Surrogate-model predictions

crystal & functional & work of separation [J/m²] \\
\hline
P6$_{3}$/mmc Hf(0001)/Pm$\bar{3}$n Nb$_{3}$Te(100) stack & ML-estimated r2SCAN+rVV10 & 4 \\
Fm$\bar{3}$m NiSi$_{2}$(110)/P6$_{3}$/mmc AuSn(0001) stack & ML-estimated r2SCAN+rVV10 & 1.93 \\